# Output of a DFT surrogate for materials that may not exist (not first-principles results)

Within ML-r²SCAN+rVV10 and r²SCAN, Te6Mo5W5Se10O4 in Pm is found to have a largest shear thickness coupling k2 of 0.3 %. Within ML-r2SCAN, BaCaCu4PdF16 in Aea2 is found to have a largest shear thickness coupling k2 of 0.8 %. Within ML-r2SCAN, Ba2Cu2SeSF2 in P4mm is found to have a largest shear thickness coupling k2 of 0.0 %. Within ML-r2SCAN, Zr3Pd4Bi4 in I-42m is found to have a largest shear thickness coupling k2 of 0.0 %. Within ML-r²SCAN+rVV10 and r²SCAN, AgInTeSe in Cc is found to have a largest shear thickness coupling k2 of 1.7 %. Within ML-r2SCAN, Ba2CeMnO5 in Cmc21 is found to have a largest shear thickness coupling k2 of 4.8 %. Within ML-r²SCAN+rVV10 and r²SCAN, ordered BaTe0.8Se0.2 in R3m is found to have a largest shear thickness coupling k2 of 0.2 %. Within ML-r²SCAN+U and HSE06, BaSbF5 in P212121 is found to have a largest shear thickness coupling k2 of 1.6 %.